Estimates, from a fitted model

Ti0.94V0.06O2 (ML-estimated fundamental band gap: 2.73 eV)
SiTe (ML-estimated formation enthalpy: 0.20 eV/atom)
Al2Fe3Se12Si3 (Ia-3d) (ML-estimated lattice parameter a: 11.7 angstroms)
SrAs2HF13 (ML-estimated thermal conductivity: 1.97 W/(m K))
GeMgS4Sr (ML-estimated fundamental band gap: 3.45 eV)
F2GeS3Sr2 (ML-estimated bulk modulus: 48.4 GPa)
FSi2 (ML-estimated Poisson's ratio ν: 0.22)
Sr2Ir2Sb2OF2 (ML-estimated Debye temperature Θ_D: 186 K)